Properties predicted by machine learning for materials that may not exist (not simulated directly).

Calculations on InSbF6 (C2/m) with ML-r2SCAN yield an optical permittivity ε_opt of 2.57.
With ML-r2SCAN+U+rVV10 and HSE06, we obtain for barium manganese aluminum fluoride (Ba3Mn2Al6F32) (C2/c, No. 15) an optical permittivity ε_opt of 2.21.
Calculations on Ba2Co(OH)6 (P21/c, No. 14) with ML-HSE06 yield an optical permittivity ε_opt of 3.00.
Calculations on strontium lanthanum tantalum oxide (Sr3LaTaO7) (I4mm, No. 107) with ML-r2SCAN+U and HSE06 yield an optical permittivity ε_opt of 3.63.
With ML-HSE06, we obtain for silver titanium chloride (Ag2Ti3Cl8) (C2/m, No. 12) an optical permittivity ε_opt of 3.44.
Calculations on yttrium ruthenate (Fd-3m, No. 227) with ML-PBEsol+U yield an optical permittivity ε_opt of 7.26.
Calculations on LiSn(HAcO4)F (Pnma, No. 62) with ML-HSE06 yield an optical permittivity ε_opt of 3.16.
Calculations on strontium calcium zinc telluride (SrCa2Zn12Te15) (P3m1, No. 156) with ML-r2SCAN yield an electronic part of the relative permittivity at the r²SCAN level of 7.27.